Estimated by a model fitted to DFT

1. film of NiAl (110) (Pm-3m) on PtAl (100) (P213): surrogate r2SCAN+rVV10 work of separation W_sep 2.88 J/m2